Values estimated by a neural network for known or invented materials (not simulated directly).

Q: What does ML-HSE give for Mg2BeO3 (P4/mmm)?
A: The estimated band gap E_g is 6.25 eV.

Q: What does ML-HSE give for La8Te4In3S (R-3m)?
A: The estimated band gap E_g is 0.00 eV.

Q: What does ML-HSE give for Hf2N2Po (P6_3/mmc)?
A: The estimated band gap E_g is 0.00 eV.

Q: What does ML-HSE give for TlAlCl4 (thallium tetrachloroaluminate) (Pnna)?
A: The estimated band gap E_g is 5.68 eV.

Q: What does ML-HSE give for YPbGe (P3m1)?
A: The estimated band gap E_g is 0.00 eV.

Q: What does ML-GW (G0W0 from r2SCAN) give for CsSr(CO3)F (P-6m2)?
A: The estimated band gap E_g is 7.69 eV.

Task: estimate the ML-DD-r2SCANH with spin-orbit coupling result for Cs2K2AuTe2I2 (P2_1).
Answer: estimated band gap E_g 1.62 eV

Task: estimate the ML-HSE result for Y2Cs2I (P63/mmc).
Answer: estimated band gap E_g 0.00 eV

Q: What does ML-HSE give for LiSbO2 (Ibam)?
A: The estimated band gap E_g is 3.20 eV.

Q: What does ML-HSE give for Ni5PtS2O13 (Pm)?
A: The estimated band gap E_g is 3.00 eV.

Task: estimate the ML-HSEsol result for Al2MoO6 (P4_2/mnm).
Answer: estimated band gap E_g 2.10 eV

Task: estimate the ML-HSE result for ordered Rb2Sn1.5Si0.5S3 (P2_1).
Answer: estimated band gap E_g 2.47 eV